Estimates, from a fitted model

RbH6NO6's ML-estimated mean atomic volume is 10.61 Å³.
Mg0.7Zn0.3Fe2O4 displays an ML-estimated static dielectric constant ε(0) of 14.
Re: ML-estimated volume per atom of RbErCr2H2O6
It's 11.29 Å³/atom.
At room temperature the ML-estimated elastic constant C44 of MnB1.9Sn0.1 is approximately 117 GPa.
pretty sure the ML-estimated band gap of K1.56Ni0.3Pb7.7O16 is 1.90 eV
LiSb3Zn4 has an ML-estimated Debye temperature of 265 K at room temperature.
TlGe3's ML-estimated elastic constant C44 is 30.8 GPa.
Recall: the ML-estimated characteristic Debye temperature of P63/mmc In0.2328Ga0.0072Sn0.16Cu0.6 is 261 K.
Quick answer: Mn0.99Mg0.01ZnTe2 has a room-temperature ML-estimated forbidden gap of 2.1 eV.
iron(II) hydride is characterized by an ML-estimated elastic constant c12 of 78 gigapascals.
ML-estimated band gap of TlCu1.6Fe0.4Se2 at 300 K: 0.84 electron volts
Hf0.1Ti0.9S2 is characterized by an ML-estimated band gap of 0.78 eV.
Moreover, YCo3C has an ML-estimated hardness of 6.9 gigapascals.
BaAg2As2PbS7 features an ML-estimated forbidden gap of 1.78 eV.
Moreover, Sr5In3O has an ML-estimated average volume per atom of 30.0 Å³.
The ML-estimated characteristic Debye temperature of SrGa0.68Al0.32Ge is roughly 280 K.